Rough figures, taken from calculations and perturbed at random

- ordered Hf₀.₅Zr₀.₅O₂ [Pc], La-Y pair (La(Hf)–Y(Hf)), an ordered alloy: approximate HSE06 (0/2-) CTL above the VBM 0.7 eV
- cubic yttrium oxide, Ca-N pair (Ca(Y)–N(O)): approximate HSE06 (2+/1+) CTL above the VBM 2 eV
- monoclinic hafnium oxide, In-Cu pair (In(Hf)–Cuᵢ): approximate HSE06 (remark: the host may rearrange around In_Hf–Cu_i(-2)) (0/2-) CTL above the VBM 4.7 eV
- alpha-quartz SiO2 [P3221], P on Si's site next to a vacancy of O: approximate HSE06 (remark: the host may rearrange around P_Si–v_O(+2)) (2+/1+) CTL above the VBM 1.65 eV
- alpha-alumina, C-vacancy pair (C(O)–V(O)): approximate HSE06 (remark: the host may rearrange around C_O–v_O(-2)) (1-/2-) CTL above the VBM 5.3 eV
- 4H-silicon carbide, Al-B pair (Al(Si)–B(C)): approximate HSE06 (0/1-) CTL above the VBM 1.24 eV